The numbers that follow are not calculations or measurements: all are machine-learned estimates of what the specified method would give. Some random noise has been added.

Property: defect-pair binding energy; system: Mo substituting for Ge and Mo on the Ge sublattice in adjacent positions in the Ge lattice (remark: all defects neutral); estimated HSE06 value: about 1.5 eV.
When a complex of Ru at a site normally held by Mo and one Bi atom in place of a host S atom at nearest-neighbour separation in monolayer MoS2 is treated with estimated HSE06, the complex binding energy (sum of the two neutral formation energies minus that of the neutral pair) is 1.35 eV.
System: α-Al2O3 with the Sc_i defect sitting right next to interstitial Na; functional: estimated HSE06; defect-pair binding energy (all species neutral, positive for attraction): about -0.3 eV.
Here the segregation energy (negative when the best interface site is more stable than a site inside the semiconductor) for a single F interstitial at the interface of amorphous Tb2O3 on Si(001) (remark: an idealized interface; a learned potential made the glass) is given by estimated r2SCAN as -3.7 eV.
Entry for the Cd_Mg substitutional defect and one Pd atom in an interstitial position on neighbouring sites in MgO (remark: all defects neutral): estimated HSE06 defect-pair binding energy = 1.44 eV.
According to estimated HSE06, the pair stabilization energy (energy saved by combining two neutral defects into a neutral complex) for a defect pair in CeO2 (Fm-3m) with Fe at an interstitial site next to the Pd interstitial equals 1.3 eV.
Q: What is the estimated HSE06 pair binding strength (energy by which the neutral pair lies below its separate neutral constituents) for the nearest-neighbour configuration of substitutional Cr on the La site and substitutional Cl on the O site in La2O3 (P-3m1)? A: 0.88 eV.
For an extra Fe atom between lattice sites at the plane of contact between Zr5Ge3 and Si(110) (remark: an idealized interface), the estimated r2SCAN dopant segregation energy is about -2.4 eV.
With the estimated HSE06 functional, the binding energy (cost of moving the two defects far apart, all species neutral) for the nearest-neighbour pair of the Cl interstitial and a substitutional Se atom in germanium works out to about 1.7 eV.
The work of separation obtained with estimated r2SCAN+rVV10 for Co(0001)/Sn-ended SrSnO3(010) (orthorhombic perovskite structure) with an amount of P equivalent to 1/2 ML between film and substrate (remark: this method failed a lab check: a work of adhesion's change between two substrates) is about 0.9 J/m².
In this work, the bulk-to-interface transfer energy (dopant energy at the best interface site minus that in the semiconductor) for a substitutional N atom at the Si(001) face beneath a layer of LaZn4 (remark: an idealized interface) at the estimated r2SCAN level is -2.7 eV.
Note that the estimated HSE06 defect binding energy (pair and separate parts all uncharged, positive means bound) for Cr occupying one Be site next to a single Be vacancy in wurtzite BeO is about 7.95 eV.
